Estimates from a network trained on simulations for real and hypothetical materials (not calculations)

1. SiGe(001) with a Fe<sub>3</sub>Pt overlayer: ML-DFT-r2SCAN interfacial energy σ 1.29 J/m^2
2. 3C-SiC(001) with a TiPdGe overlayer: ML-DFT-r2SCAN interfacial energy σ 1.53 J/m^2
3. α-Ga<sub>2</sub>O<sub>3</sub>(11-20) with a MgRh overlayer: ML-DFT-r2SCAN interfacial energy σ -1.16 J/m^2
4. Li on 4H-SiC(0001): ML-DFT-r2SCAN interfacial energy σ 1.21 J/m^2
5. Ga<sub>2</sub>AsP(110) with a Ru overlayer: ML-DFT-r2SCAN interfacial energy σ 1.16 J/m^2
6. HfN on 3C-SiC(001): ML-DFT-r2SCAN interfacial energy σ 0.91 J/m^2
7. InGaP<sub>2</sub>(110) with an YGa<sub>2</sub> overlayer: ML-DFT-r2SCAN interfacial energy σ 0.20 J/m^2
8. InAlP<sub>2</sub>(110) with a CuAl overlayer: ML-DFT-r2SCAN interfacial energy σ 1.01 J/m^2
9. 6H-SiC(000-1) with a Zr<sub>2</sub>Pd overlayer: ML-DFT-r2SCAN interfacial energy σ 0.98 J/m^2
10. AlGaN<sub>2</sub>(10-10) with a Ni<sub>3</sub>Ge overlayer: ML-DFT-r2SCAN interfacial energy σ 2.01 J/m^2
11. SiGe(110) with a GdSi<sub>2</sub> overlayer: ML-DFT-r2SCAN interfacial energy σ 0.56 J/m^2
12. c-BN(001) with a PdSn<sub>3</sub> overlayer: ML-DFT-r2SCAN interfacial energy σ 4.64 J/m^2
13. F-terminated diamond(110) with a TiPt<sub>3</sub> overlayer: ML-DFT-r2SCAN interfacial energy σ -2.98 J/m^2
14. GaP(001) with a MoNi<sub>4</sub> overlayer: ML-DFT-r2SCAN interfacial energy σ 0.31 J/m^2
15. GaN(0001) with an IrGe overlayer: ML-DFT-r2SCAN interfacial energy σ 1.52 J/m^2
16. Si(001) with a ZrRuSi overlayer, with W segregated at the interface: ML-DFT-r2SCAN interfacial energy σ 1.04 J/m^2